Surrogate-model predictions

Calculations on Fm-3m thorium (100)/P-3m1 Hf2N2S (01-11) with estimated r2SCAN+rVV10 (remark: this method failed a lab check: work of separation) yield a work of separation of 1.94 J/m².

With estimated r2SCAN+rVV10, we obtain for P6_3/mmc ruthenium (10-10)/R-3m RbSmSe2 (10-14) (remark: this method failed a lab check: work of separation) a work of separation of 1.76 J/m².